Rough figures, taken from calculations and perturbed at random

Q: What does approximate hybrid DFT (HSE06) give for antisite Zn on the Ga sublattice paired with a missing In atom (ZnGa–VIn) in InGaZnO4 [No. 10] (an ordered alloy) (remark: the host may rearrange around Zn_Ga–v_In(-1); Zn_Ga–v_In can rearrange into a lower defect; the host may rearrange around v_In(0))?
A: The association energy for Zn_Ga[-] + V_In[0] ⇌ (Zn_Ga–V_In)[-] (> 0 is attractive) is 0.91 eV.

Task: estimate the approximate hybrid DFT (HSE06) result for Mg at the Hf position paired with Sr at the Hf position (MgHf–SrHf) in polar orthorhombic HfO2 [No. 29] (remark: the host may rearrange around Mg_Hf–Sr_Hf(0); the host may rearrange around Mg_Hf(0)).
Answer: association energy for Mg_Hf[0] + Sr_Hf[0] ⇌ (Mg_Hf–Sr_Hf)[0] (> 0 is attractive) 1.37 eV

Task: estimate the approximate hybrid DFT (HSE06) result for Ge at the Al position paired with a native O interstitial (Ge_Al–O_i) in sapphire (Al2O3).
Answer: association energy for neutral defects (> 0 is attractive) 1.73 eV